formula, symmetry, method, remark, result
β-Al0.75In0.5Ga0.75O3/β-Al0.5Ga1.5O3 on β-Al0.25In0.25Ga1.5O3(010), -, an ML model of a dielectric-dependent hybrid + SOC, this method failed a lab check, conduction band offset ΔEc (positive if lower in β-Al0.75In0.5Ga0.75O3) 0.45 eV
PbPdBr6, C2/c, ML-r2SCAN+rVV10, -, effective mass (holes) 3.3 m_0
NaBa4Al2B8O18Br3, "P4_2nm, #102", ML-r2SCAN meta-GGA, -, low-frequency dielectric constant 7.8
NaMgTiNbO6, "P2_1, #4", ML-DFT (PBEsol), -, formation energy per atom -2.80 eV/atom
"potassium tantalate/Ba0.5Pb0.5Sn0.25Ti0.75O3 heterojunction, strained to Ba0.5Sr0.5Hf0.75Ti0.25O3 (001)", -, an ML model of a dielectric-dependent hybrid + SOC, this method failed a lab check, valence band offset ΔEv (positive if lower in Ba0.5Pb0.5Sn0.25Ti0.75O3) -0.43 eV
1L bismuth oxyiodide/zirconium silicon telluride, -, ML-r2SCAN+rVV10, -, energy per unit area to separate the interface into unrelaxed slabs 0.22 J m-2
AlCa on amorphous HfO2 with 2 O/nm² between them, -, ML-r2SCAN meta-GGA, a learned potential made the glass; this method failed a lab check, EWF 3.32 eV
HfIn3, "I4/mmm, #139", ML-DFT (PBEsol), -, resistivity ρ at 300 K 13.8 uOhm cm